Estimated by a model fitted to DFT

compound	space group	system	functional	remark	result
diamond-cubic Ge	Fd-3m, #227	complex of sodium at an interstitial site and vanadium at an interstitial site	ML-DFT-HSE06	-	pairing energy for (Na_i–vanadium_i)⁰ formed from Na_i⁺ + vanadium_i⁰ + e⁻ (> 0 is attractive) 0.47 eV
anatase TiO2	-	interstitial As in the +3 charge state	ML-estimated r2SCAN	-	migration barrier 1.4 eV
m-HfO2	-	fluorine dopant on an oxygen site complexed with the vanadium interstitial	ML-predicted HSE06	shallow levels aren't counted	trap level Et − Ev (+1/0) 4.54 eV
β-Ga2O3	-	interstitial W atom [+2]	ML-HSE06	-	migration barrier 1.35 eV
silicon	-	O_Si substitutional defect and the Cu_i defect side by side	ML-estimated HSE06	shallow levels aren't counted	thermodynamic +1/0 level above the valence band 0.58 eV
low quartz (SiO2)	-	B on the Si sublattice and Zn at a site normally held by Si on neighbouring sites	ML-HSE06	shallow levels aren't counted	-1/-2 ionization level above the VBM 3.15 eV
α-Al2O3	-	Nb substituting for Al paired with interstitial O	ML-estimated HSE06	-	binding energy (Fermi level at mid-gap) 2.54 eV
m-ZrO2	-	single Zn atom replacing Zr and a single Ag atom replacing Zr on neighbouring sites	ML-HSE06	-	charge-conserving binding energy for Ag_Zr(0) + Zn_Zr(+1) → Ag_Zr–Zn_Zr(+1) 0.9 eV
4H-SiC	-	O_C substitutional defect paired with K on the C sublattice at nearest-neighbour distance	surrogate HSE06	shallow levels aren't counted	energy of the -1/-2 transition below the conduction band bottom 0.08 eV
diamond	-	B on C's site next to Sb on C's site	surrogate HSE06	-	energy lowering upon pairing, B_C(-1) + Sb_C(+1) + h⁺ → B_C–Sb_C(+1) 1.6 eV
bixbyite In2O3	Ia-3	Fe_In-Be_i pair	surrogate HSE06	-	neutral binding energy 1.58 eV
wurtzite AlN	-	nearest-neighbour configuration of one O atom in place of a host N atom and one Mn atom in place of a host Al atom	surrogate HSE06	-	binding energy of the pair in charge state 0 1.11 eV
HfZrO4	Pc	complex of substitutional Cu on the Zr sublattice and interstitial H, an ordered alloy	estimated HSE06	shallow levels aren't counted	ε(0/-1) above the valence band maximum 1.6 eV
alpha-SnO	P4/nmm	In on Sn's site next to interstitial Be	surrogate HSE06	-	binding energy (positive if they attract) (between neutral defects) 1.3 eV
wurtzite GaN	-	Mn atom occupying a Ga site next to Ti on the Ga site	surrogate HSE06	-	fixed-charge binding energy (q = 0) 0.66 eV
wurtzite ZnO	-	C on Zn's site next to P on Zn's site	ML-predicted HSE06	-	binding energy of the +1 complex 1.36 eV